Estimates from a network trained on simulations for materials that may not exist (not calculations)

Crystal & Functional & Unrelaxed work of separation [J/m²] \\
\hline
PbI2 monolayer in contact with Ca2N & ML-r2SCAN+rVV10 & 2.64 \\
GaS monolayer in contact with Tl(10-10) & ML-r2SCAN+rVV10 & 0.29 \\
α-In2Se3 monolayer (tetrahedral In down) in contact with Sb(0001) & ML-r2SCAN+rVV10 & 0.22 \\
monolayer GeSe on Rh(111) & ML-r2SCAN+rVV10 & 2.42 \\
monolayer WSSe (S side down) on Rh(110) & ML-r2SCAN+rVV10 & 1.63 \\
MoSSe monolayer (S side down) in contact with Ti(0001) & ML-r2SCAN+rVV10 & 3.07 \\
monolayer ZrS2 on NbSe2 & ML-r2SCAN+rVV10 & 0.25 \\
monolayer PtTe2 on Ru(10-11) & ML-r2SCAN+rVV10 & 2.10 \\
WSi2N4 monolayer in contact with TiTe2 & ML-r2SCAN+rVV10 & 0.28 \\
WS2 monolayer in contact with CoSi2(110) & ML-r2SCAN+rVV10 & 0.45 \\
monolayer SnSe on HfTe2 & ML-r2SCAN+rVV10 & 0.33 \\
ZrSe3 monolayer in contact with Ru(0001) & ML-r2SCAN+rVV10 & 2.22 \\
MoS2 monolayer in contact with In(001) & ML-r2SCAN+rVV10 & 0.43 \\
MoSSe monolayer (Se side down) in contact with Ta2Se & ML-r2SCAN+rVV10 & 0.34 \\
Bi2Se3 monolayer in contact with Al(111) & ML-r2SCAN+rVV10 & 0.49 \\
MoSi2N4 monolayer in contact with Cr(110) & ML-r2SCAN+rVV10 & 0.98 \\
SnS monolayer in contact with RuAl(110) & ML-r2SCAN+rVV10 & 2.47 \\
ZrS2 monolayer in contact with Co(10-10) & ML-r2SCAN+rVV10 & 1.79 \\
MoS2 monolayer in contact with Zn(0001) & ML-r2SCAN+rVV10 & 0.47 \\
InSe monolayer in contact with Pt(100) & ML-r2SCAN+rVV10 & 1.39 \\
ZrSe3 monolayer in contact with NbS2 & ML-r2SCAN+rVV10 & 0.33 \\
SnSe monolayer in contact with CoSi2(110) & ML-r2SCAN+rVV10 & 1.60 \\
monolayer α-In2Se3 (octahedral In down) on IrTe2 & ML-r2SCAN+rVV10 & 0.33 \\